MgSbIn (space group #38) / ML-r²SCAN / absorptive part of the interband relative permittivity at 0.5 eV: 10.2
MgSe2O5 (space group C2/c) / ML-r²SCAN / ratio of bulk to shear moduli (K/G): 1.57
ScTi$_{2}$GeRu$_{2}$ (space group #87) / ML-r²SCAN / absorptive part of the interband relative permittivity at 2 eV: 26.7
CrUO$_{4}$F (103) (space group #129), from the bulk band edges / ML-HSE / electron affinity χ: 4.56 eV